Estimated by a model fitted to DFT

When the Ca_Zr-Si_Zr pair in Hf0.5Zr0.5O2 in hafnia's polar orthorhombic form, with Hf and Zr in alternate (001) planes is calculated with ML-predicted HSE06, the defect-pair binding energy for Ca_Zr(-2) + Si_Zr(-2) → Ca_Zr–Si_Zr(-4) is -0.22 eV.